Approximate values: calculated results with some random noise added.

Approximate r²SCAN with HSE06 band edges | a NiSi2/Ge(001) stack | hole barrier height | about 0.5 eV
With the approximate r²SCAN+rVV10 with HSE06 band edges functional, the hole barrier height for loellingite FeAs2(101) contacted by bcc Cr(100) (remark: this method failed a lab check: a barrier's change between two metals on one substrate) works out to about 0.94 eV.
We consider TaB2 on AlGaN2(000-1) (remark: this method failed its lab check), for which the approximate r²SCAN with HSE06 band edges hole barrier height is 1.95 eV.
For a Sc5Pb3/AlN(000-1) stack (remark: this method failed its lab check), the approximate r²SCAN with HSE06 band edges hole barrier height is about 3.65 eV.
With the approximate r²SCAN with HSE06 band edges functional, the hole barrier height for a RhGa/ZnO(0001) stack (remark: this method failed its lab check) works out to about 2.5 eV.
The approximate r²SCAN+rVV10 with HSE06 band edges result for the hole barrier height of tetragonal KN3(112) contacted by cubic ScAl3(100) (remark: this method failed a lab check: a barrier's change between two metals on one substrate) is 3.99 eV.
